ML estimates for materials that may not exist (not simulated directly):

Calculations on a ZrSiS contact to 1L MoSe2 with ML-r2SCAN+rVV10 with HSE06 band edges (remark: this method failed a lab check) yield an n-type SBH of 1.1 eV.